Learned estimates of DFT results (not first-principles results)

With ML-HSE06, we obtain for C₆H₆LiNO₄ in P2₁/c an estimated energy band gap of 3.86 eV.
Calculations on a magnesium-on-manganese antisite defect (Mg_{Mn}) in MgMn₃S₄ in P-43m (optimal growth conditions for forming the defect) with ML-r2SCAN+rVV10 with HSE06 band edges (remark: further charges may be stable) yield an E_form (EF at midgap) of 0.10 eV.
With ML-r2SCAN, we obtain for amorphous SiO₂/HfO₂ with a mixed-oxide dipole layer (75% Mo, 25% W) (remark: a learned potential made the glass; this method failed a lab check; the HfO2 is largely crystalline) a threshold-voltage change (ΔVTH) of -0.223 V.
Calculations on the (130) facet of Pt₂Rh₃V₃ in Pmmm with ML-r2SCAN yield a WF of 4.65 eV.
Calculations on the (11-1) facet of LiP₃ in P1 (from the bulk band edges) with ML-r2SCAN yield a VBM depth below vacuum of 4.84 eV.
Calculations on amorphous aluminum germanium tantalum oxynitride (Ge/(Al+Ge+Ta) = 0.24, Ta/(Al+Ge+Ta) = 0.2, N/(N+O) = 0.37) with ML-r2SCAN (remark: a learned potential made the glass) yield a ΔE_form of -2.13 eV atom⁻¹.
With ML-r2SCAN+rVV10, we obtain for amorphous Hf87Al13 oxide (remark: a learned potential made the glass) an E of 154 GPa.
Calculations on RbPrSn3Ge3S8 in Cc (at 300 K) with ML-r2SCAN+rVV10 yield an isotope-pure lattice thermal conductivity (LTC) of 0.55 W/m-K.